ML-r2SCAN meta-GGA predicts that tetragonal LaZrScNi5 (P4/mmm) has a resistivity–mean free path product (ρλ) of 16.9 ×10⁻¹⁶ Ω m².

ML-r2SCAN+rVV10 shifted to the HSE06 gap gives tetragonal BaSnCl4 (P4/nmm) a predicted blueshift of the absorption onset from the bandgap of 0.104 eV.